Estimated by a model fitted to DFT

formula & system & theory & energy barrier for diffusion (excluding formation) [eV] \\
\hline
monoclinic ZrO2 & mobile interstitial Mo in the +3 charge state & estimated r2SCAN & 2.48 \\